Estimated by a model fitted to DFT

According to surrogate r2SCAN+rVV10, Cu(111)/ZrSi(111) (remark: this method has passed no lab check, and failed one on pairs that react) has an interface separation energy of 2.83 J/m^2.
At the surrogate r2SCAN+rVV10 level, tetragonal Hf3Si2(110) on a tetragonal CuBSe2(110) substrate (remark: this method failed a lab check: work of separation) shows a work of separation per unit area of 3.09 J/m^2.
According to surrogate r2SCAN+rVV10, P-6m2 MoP(0001) on P-62m SrAs(10-10) (remark: this method failed a lab check: work of separation) has a work of separation per unit area of 2.51 J/m^2.
At the surrogate r2SCAN+rVV10 level, tetragonal CoPt(100) on a monoclinic LaTaO4(100) substrate (remark: this method failed a lab check: work of separation) shows a work of separation per unit area of 1.02 J/m^2.
At the surrogate r2SCAN+rVV10 level, tetragonal CuGaSe2(101) on a cubic RbAu(110) substrate shows a work of separation per unit area of 0.65 J/m^2.
According to surrogate r2SCAN+rVV10, hexagonal AuSn(10-11) on a face-centered cubic Au(100) substrate has a work of separation per unit area of 1.9 J/m^2.
At the surrogate r2SCAN+rVV10 level, rhombohedral PdCoO2(0001) on a Cu3Au-type VIr3(111) substrate shows a work of separation per unit area of 5.71 J/m^2.
According to surrogate r2SCAN+rVV10, cubic Sr3SnO(100) on an orthorhombic Pt3Ge2(101) substrate has a work of separation per unit area of 1.96 J/m^2.